Machine-learning estimates, not calculations

ferroelectric orthorhombic hafnium(IV) oxide, complex formed by H in an interstitial position and Hf-site Ag; ML-DFT-HSE06; E_b (energy released on pairing) for E_F at midgap: 1.25 eV
gallium monoarsenide, complex formed by Ga-site Mg and Ga-site La; ML-predicted DFT-HSE06; E_b (energy released on pairing) for E_F at the VBM: 0.02 eV
hafnium zirconate [Pc, #7], complex formed by Na in an interstitial position and H in an interstitial position, ordered alloy; surrogate DFT-HSE06; E_b (energy released on pairing) for H_i′ + Na_i^{•} ⇌ (H_i-Na_i)^{×}: 0.41 eV
carbon [Fd-3m, #227], complex formed by Cl in an interstitial position and a substitutional Si atom; ML-estimated DFT-HSE06 (remark: shallow levels aren't counted); (+/0) defect level above the top of the valence band: 2.98 eV